Predictions of a model fitted to DFT for materials that may not exist (not calculations):

## LaNi5 (Ccce)
ML-r²SCAN results
Js: 0.251 T

## FeGaO2(SO4) (P2/c)
ML-r2SCAN+U+rVV10 results
Js: 0.000 T

## Cs3CuF6 (P3m1)
ML-r²SCAN results
Js: 0.014 T

## Cr2CdSi2HgAs4 (R3m)
ML-r²SCAN results
Js: 0.076 T